Estimates from a network trained on simulations for materials that may not exist (not first-principles results)

With ML-DFT (r2SCAN), we obtain for the (110) surface of NbWCo2 [Pbcm] a surface energy of 2.7 J/m².